Properties predicted by machine learning for known or invented materials (not calculations).

| Compound | Functional | Work of adhesion W$_{adh}$ for rigid separation [J/m2] |
|---|---|---|
| monolayer GaTe on Rh(111) | ML-r2SCAN+rVV10 | 1.46 |
| ML Sb$_{2}$Te$_{3}$ on a Ni (110) electrode | ML-r2SCAN+rVV10 | 2.78 |
| ML SnS$_{2}$ on an Al (111) electrode | ML-r2SCAN+rVV10 | 6.66 |
| ML PtSe$_{2}$ on a PdTe$_{2}$ electrode | ML-r2SCAN+rVV10 | 0.31 |
| ML InSe on an Ir (111) electrode | ML-r2SCAN+rVV10 | 0.91 |
| ML HfSe$_{2}$ on a Ti$_{2}$CCl$_{2}$ electrode | ML-r2SCAN+rVV10 | 0.24 |
| monolayer PtTe2 on Au(110) | ML-r2SCAN+rVV10 | 1.11 |
| ML α-In$_{2}$Se$_{3}$ (tetrahedral In down) on a Ti (10$\bar{1}$0) electrode | ML-r2SCAN+rVV10 | 6.27 |
| ML WSSe (Se side down) on a Zr (10$\bar{1}$0) electrode | ML-r2SCAN+rVV10 | 1.44 |
| ML GaS on an Y (10$\bar{1}$0) electrode | ML-r2SCAN+rVV10 | 6.24 |
| ML GeS on a Pt (110) electrode | ML-r2SCAN+rVV10 | 3.66 |
| ML HfSe$_{2}$ on a TiN (100) electrode | ML-r2SCAN+rVV10 | 0.90 |